Estimates, from a fitted model

For each compound: ML-estimated shear modulus [GPa]; ML-estimated Debye θ [K]; ML-estimated Young modulus [GPa]; ML-estimated temperature of fusion [kelvins]; ML-estimated thermal conductivity [W/(m K)]
GaB2 (P63/mmc): 85 600 208 1237 73
Ni4Sb4.9Sn7.1: 39.3 250 104 893 29.7
Ca2ZrP2S9: 19.0 290 47.9 1187 1.18
Ti3Si0.32Ge0.68C2 (P63/mmc): 133 730 318 2469 32.8
Al$_2$BaBi$_2$S$_7$: 18.4 220 47.0 1195 0.55
MgS$_3$Ta: 34.8 280 88 1578 2.29
O$_{11}$Sb$_2$WYb$_2$: 70 420 182 1909 3.48
MoNbTa: 68 310 188 2570 60
Sm2BeB2O7: 74 540 186 1758 3.21
Al$_2$O$_{12}$Si$_3$Zn$_3$: 88 680 227 1778 3.86
AlSbRh4S9: 44.1 340 111 1364 2.49
CrIr (Fm-3m): 175 440 425 2267 46.8
Sn$_2$Ti: 55 310 138 1323 27.3
CdLa$_2$Si$_2$: 43.7 300 109 1631 4.80
C$_2$Hf$_3$Si: 134 460 320 2973 28.8
Be$_{0.01}$Ga$_{0.99}$Te$_{0.01}$As$_{0.99}$: 45.5 340 109 1419 19.4
BaF$_3$Na: 30.8 350 74 1278 2.69
Na$_{0.968}$Ca$_{0.032}$Al$_{0.82}$Mg$_{0.18}$Si$_2$O$_6$: 75 740 182 1584 4.35
Eu$_{0.25}$Sm$_{0.75}$VO$_4$: 45.7 390 122 1916 4.82
Cd$_3$Hg$_2$S$_4$Se (I-4m2, no. 119): 17.3 180 47.1 1310 1.27
OTaZr: 111 400 279 2598 21.6
CrPd$_3$: 64 310 178 1633 27.4
TiB$_{1.8912}$Al$_{0.0788}$: 242 1200 536 3213 81
Te$_3$Ga$_{0.02}$Cu$_2$Ge$_{0.98}$: 20.4 210 54 899 2.40
Ag$_2$F$_6$Si: 11.5 220 30.0 702 0.97
Cu$_2$Ga$_{0.04}$Ge$_{0.96}$Se$_3$: 22.1 240 56 982 1.61
FeNdO$_6$SrTi: 84 500 210 1982 2.73
CeIn (Pm-3m, no. 221): 23.0 180 60 1511 6.8
Cu$_3$P$_6$SSe$_3$: 28.7 290 75 907 1.89
NbV2: 40.4 320 108 2087 14.2
Sn$_{0.75}$Ge$_{0.25}$: 25.5 230 64 600 5.8
Ba$_{0.42}$Ni$_4$Sn$_{5.1}$Sb$_{6.9}$: 45.0 270 115 1025 18.3